Machine-learning estimates for known or invented materials (not first-principles results):

Calculations on Ge2Au6V (C2/m) with ML-DFT-r2SCAN yield a states at the Fermi level of 0.352 per eV per atom.
With ML-DFT-r2SCAN, we obtain for V_{Y}× in RhYB4 (Pbam, orthorhombic) (Y-rich) a change of net moment of -0.01 μB.
Calculations on NbCoSr2O6 (P21/m, monoclinic) with ML-r2SCAN+U yield a distance to the next valence band of its spin of 0.004 eV.
Calculations on Sn2AgBr5 (R3m, rhombohedral) with ML-r2SCAN and r2SCAN+rVV10 yield a highest polar longitudinal frequency of 180 cm-1.
With ML-DFT-r2SCAN, we obtain for Cu2Sr2Ge3 (Fmm2, orthorhombic) an interband ε2 (1.5 eV) of 12.7.
With ML-DFT-r2SCAN, we obtain for the (10-1) surface of K3CaICl2F16 (P21) a filled surface states above valence top of 0.198 eV.
Calculations on CuLa2Sb4 (P-4m2, tetragonal) with ML-r2SCAN+rVV10 yield a rms Fermi velocity of 8.1 ×10⁵ m/s.
With ML-r2SCAN+rVV10, we obtain for gold(I) bromide (P42/ncm, tetragonal) a mean phonon frequency of 100 cm-1.